Estimates, from a fitted model

Columns: ML-estimated band gap [electron volts]; ML-estimated thermal conductivity κ [W/(m K)]; ML-estimated volume per atom V₀ [Å^3]; ML-estimated Young modulus [GPa]; ML-estimated rigidity modulus [GPa]
CdSe₀.₈₄S₀.₁₆: 1.76, 3.9, 27, 44.5, 16.3
Ho₂SO₆: 6.90, 3.6, 11.9, 134, 53
K₂SrNb₂O₇: 3.40, 1.9, 14.5, 135, 54
Gd₀.₉₉Eu₀.₀₁FeO₃: 2.20, 4.8, 11.5, 219, 85
Br₀.₉₅H₀.₀₅: 2.14, 0.80, 32, 11.0, 4.23
GaSb₀.₉₉P₀.₀₁: 0.68, 19, 28, 81, 33.9
LuAgTeO: 1.85, 1.3, 19.5, 77, 30.0
Ge₀.₀₁SSn₀.₉₉: 1.13, 1.3, 24, 49.6, 21.4